The numbers that follow are not calculations or measurements: all are machine-learned estimates of what the specified method would give. Some random noise has been added.

The ML-predicted r2SCAN prediction for the dopant segregation energy (positive if the dopant prefers the semiconductor interior to every interface site) of Sc at an interstitial site at the interface between BaGe and Si(111) (remark: an idealized interface) is -0.91 eV.
The ML-predicted r2SCAN number for the interface segregation energy (referenced to the dopant inside the semiconductor, negative if the best interface site attracts it) of N occupying one Si site at the interface that SiGe(110) forms with C49-TiSi2 (remark: an idealized interface) is -2.87 eV.
The entry for the Sn-on-Si substitution in the interfacial region of ErS/Si(111) (remark: an idealized interface) records the ML-predicted r2SCAN minimum segregation energy (interface minus semiconductor interior, at the most favourable site) as -0.03 eV.
According to ML-predicted r2SCAN, the dopant segregation energy (best interface site relative to the semiconductor interior, negative if the interface is preferred) for the amorphous Ga2O3/Si3Ge(001) interface with As on the Si sublattice (remark: an idealized interface; a learned potential made the glass) equals -1.0 eV.
The ML-predicted r2SCAN number for the segregation energy (final minus initial energy as the dopant leaves the semiconductor interior for the best interface site) of Fe at an interstitial site at an interface site in the TaRu/Si(111) stack (remark: an idealized interface) is about -1.9 eV.
For Se substituting for Ge where Os meets Ge(110) (remark: an idealized interface), ML-predicted r2SCAN gives the segregation energy per dopant atom as -2.3 eV.
ML-predicted r2SCAN energy of segregation (dopant at the optimal interface site minus dopant in the semiconductor) for the amorphous HfO2/Si3Ge(001) heterointerface hosting the O interstitial (remark: an idealized interface; a learned potential made the glass): -0.9 eV.
Result for one P atom in place of a host Si atom placed at the TiC-on-Si(111) interface (remark: an idealized interface), ML-predicted r2SCAN level, interface segregation energy (referenced to the dopant inside the semiconductor, negative if the best interface site attracts it): about -1.22 eV.
The ML-predicted r2SCAN result for the interfacial dopant segregation energy of one Mg atom in place of a host Si atom at the interface of Si(111) with an overlayer of Y5Ge3 (Mn5Si3 type) (remark: an idealized interface) is about -2.3 eV.
The ML-predicted r2SCAN result for the interface segregation energy of interstitial Cr at the SiGe(001) face beneath a layer of AuGa (relaxed from COD 9008926) (remark: an idealized interface) is -1.1 eV.
Going by ML-predicted r2SCAN, the energy of segregation (dopant at the optimal interface site minus dopant in the semiconductor) for a single F interstitial at the boundary between Si(111) and a film of Ta3Sn (remark: an idealized interface) should be about -1.0 eV.
